Within ML-r2SCAN+rVV10 shifted to the HSE06 gap, Cs2MoS4 (Pnma) is found to have an estimated excess of the optical onset over the energy gap of 0.13 eV. C₆H₆I₂Cl₂CuO₄ (#14) was studied in ML-r2SCAN+rVV10 shifted to the HSE06 gap, where its estimated excess of the optical onset over the energy gap equals 0.08 eV.